Surrogate-model predictions

1. ZrRh3(110) deposited on Ta3B2(110): surrogate r2SCAN+rVV10 work of separation 5.31 J/m²
2. Co2Si(100) deposited on Nb5Te4(110): surrogate r2SCAN+rVV10 work of separation 2.67 J/m²
3. Nb5N6(0001) deposited on ZnGeO3(0001): surrogate r2SCAN+rVV10 (remark: this method failed a lab check: work of separation) work of separation 3.34 J/m²
4. Fm-3m RbBr(100) on P63/mmc CaIn2P2(0001): surrogate r2SCAN+rVV10 work of separation 0.42 J/m²
5. Pd4S(100) deposited on SeO2(100): surrogate r2SCAN+rVV10 (remark: this method failed a lab check: work of separation) work of separation 0.92 J/m²
6. VB(010) deposited on FeGa3(101): surrogate r2SCAN+rVV10 (remark: this method failed a lab check: work of separation) work of separation 4.07 J/m²
7. Ti3AlN(111) deposited on CaPdF6(01-12): surrogate r2SCAN+rVV10 (remark: this method failed a lab check: work of separation) work of separation 6.32 J/m²
8. TiGa3(112) deposited on K3AuO(100): surrogate r2SCAN+rVV10 (remark: this method failed a lab check: work of separation) work of separation 0.81 J/m²
9. ScS(100) deposited on zinc-blende BN(100): surrogate r2SCAN+rVV10 (remark: this method failed a lab check: work of separation) work of separation 2.54 J/m²
10. Fe3O4(100) deposited on tetragonal BaTiO3(110): surrogate r2SCAN+rVV10 (remark: this method failed a lab check: work of separation) work of separation 1.52 J/m²
11. Fm-3m Rb2O(111) on Cmc21 Cs2Se3(110): surrogate r2SCAN+rVV10 work of separation 0.28 J/m²
12. ZnRh2O4(100) deposited on ZnTe(100): surrogate r2SCAN+rVV10 work of separation 1.66 J/m²